| crystal | method | remark | result |
|---|---|---|---|
| Ag(001) on top of SnO₂(110) | ML-r2SCAN+rVV10 with HSE06 band edges | - | electron barrier -0.30 eV |
| glassy Si₂₆.₃K₁₄.₁O₅₉.₆ | ML-r2SCAN with HSE06's shift | a learned potential made the glass; this method failed a lab check | predicted Tauc gap 5.96 eV |
| monolayer HfS₂ contacted by NiTe₂ | ML-r2SCAN+rVV10 with HSE06 band edges | this method failed a lab check | electron barrier 0.28 eV |
| melt-quenched amorphous iron-cobalt-niobium (67 at.% Fe, 17 at.% Co and 16 at.% Nb) | ML-DFT (r2SCAN) | a learned potential made the glass | density 8.12 g/cm³ |